Surrogate-model predictions

Crystal  Functional  Remark  Interfacial work of separation [J/m2]
NiB(010) [Cmcm]/AlN(10-10) [P63mc] junction  ML-predicted r2SCAN+rVV10  this method failed a lab check: work of separation  1.94
Co2MnGa(100) [Fm-3m]/CaZrO3(010) [Pnma] junction  ML-predicted r2SCAN+rVV10  this method failed a lab check: work of separation  2.05